compound; functional; interface energy [J/m²]
Nb on AlGaAs2(001); ML-r2SCAN meta-GGA; 0.32
ErZn12 on InP(001); ML-r2SCAN meta-GGA; 0.51